Approximate values from a learned model

With ML-HSE06 + SOC, we obtain for In0.0625Ga0.9375P/Al0.3125Ga0.6875As on AlAs0.25P0.75(001) (remark: this method failed a lab check) a hole barrier from the first layer into the second of -0.40 eV.
Calculations on the interface of PbTiO3 with SrGeO3 on PbHf0.25Ti0.75O3(001) with an ML model of a dielectric-dependent hybrid + SOC (remark: this method failed a lab check) yield a hole barrier from the first layer into the second of 0.97 eV.
With ML-HSE06 + SOC, we obtain for the interface of In0.5Al0.0625Ga0.4375As with GaAs0.25P0.6875Sb0.0625 on InP(001) (remark: this method failed a lab check) a hole barrier from the first layer into the second of -0.14 eV.
Calculations on a-Ta15.6Ga11.1Ge5.9O67.4 with ML-DFT (r2SCAN) (remark: a learned potential made the glass) yield a static dielectric constant of 12.5.
With ML-DFT (r2SCAN), we obtain for ordered Mg0.75Zn0.25S (I-42m, no. 121) an electronic permittivity by r2SCAN of 4.14.
Calculations on AlLaN2 (Pna2_1, no. 33) with ML-HSE06 with spin-orbit coupling where it matters, over all directions yield an electron effective mass of 1.17 electron masses.
With ML-r²SCAN+rVV10, we obtain for Y4CaTe5 (I4/m, no. 87) a formation energy of -1.61 eV per atom.
With ML-DFT (r2SCAN), we obtain for arsenic dissolved at low concentration in hcp osmium a heat of solution from its element of 2.36 eV.
Calculations on amorphous gallium-antimony-selenium (49 at.% Ga, 12 at.% Sb and 39 at.% Se) with ML-r²SCAN+D3 (remark: a learned potential made the glass) yield a formation energy of -0.46 eV/atom.
With ML-r²SCAN+rVV10, we obtain for a dilute Co solute in As (Cmce) a heat of solution from its element of 0.94 eV.
With ML-DFT (r2SCAN), we obtain for As and Fe on each other's sites in Fe4As3 (Cm) (charge: 0) an energy to exchange two nearby atoms of 2.77 eV.
With ML-r²SCAN+rVV10, we obtain for C13H9N4S3 (P-1, no. 2) an electron effective mass of 5.1 electron masses.
With ML-r²SCAN+rVV10 with HSE06 band edges, we obtain for R-3m Sr3V2O8(0001) on R-3c NaNO3(10-14) a valence offset (film less substrate) of 1.23 eV.
Calculations on 4H-SiC with an a-La0.6In0.4O0.91N0.39 overlayer with ML-r²SCAN with hybrid band edges (remark: a learned potential made the glass; this method failed a lab check) yield an electron barrier of -1.07 eV.
With ML-HSE06 on a learned potential's paths, we obtain for migration of the magnesium vacancy in Pr2MgO4 (Pnma, no. 62) (ion charge: 2, path: the easiest) a migration barrier of 1.19 eV.
Calculations on ordered Cs0.5Rb0.5NO3 (C2/m, no. 12) with ML-r²SCANh (remark: without LO-TO splitting) yield a highest zone-center phonon of 1458 cm⁻¹.